Estimates for ideal, clean interfaces

According to estimated r2SCAN+rVV10, HfC(100) on NdPO4(010) (remark: this method failed a lab check: work of separation) has a work of separation (WoS) of 0.84 J/m^2.
According to estimated r2SCAN+rVV10, the interface between Ca(001) and TiN(001) (remark: this method has passed no lab check, and failed one on pairs that react) has an interfacial cleavage energy of 1.06 J/m^2.
According to estimated r2SCAN+rVV10, KBr(110) on LuNbO4(110) has a work of separation (WoS) of 0.79 J/m^2.
At the estimated r2SCAN+rVV10 level, Pm-3m ThTe(111) on I4/mcm TiSb2(112) shows a work of separation (WoS) of 2.7 J/m^2.
According to estimated r2SCAN+rVV10, HfMo2(111) on Si(111) (remark: this method failed a lab check: work of separation) has a work of separation (WoS) of 3.94 J/m^2.
At the estimated r2SCAN+rVV10 level, Nb5Te4(110) on TiB2(0001) shows a work of separation (WoS) of 2.78 J/m^2.
At the estimated r2SCAN+rVV10 level, Pt(110) on CoPt(001) shows a work of separation (WoS) of 4.96 J/m^2.
According to estimated r2SCAN+rVV10, TiAl(001) on cubic CdS(100) (remark: this method failed a lab check: work of separation) has a work of separation (WoS) of 3.55 J/m^2.